Output of a DFT surrogate for materials that may not exist.

## ditin trioxide (space group No. 166)
ML-r2SCAN results
predicted energy gap: 1.85 eV

## BaPt2Si2 (space group No. 129), (103) facet
ML-r2SCAN+rVV10 results
surface energy γ: 0.99 J/m^2

## TiPt3 on α-Ga2O3(0001)
ML-r2SCAN with HSE06 band edges results
remark: this method failed a lab check
Schottky barrier height for electrons: 0.78 eV

## MgMo2O4 (space group No. 62), one molybdenum and one magnesium atom with their lattice sites swapped, charge: 0
ML-r2SCAN+U results
site-exchange energy for two neighboring atoms: 1.52 eV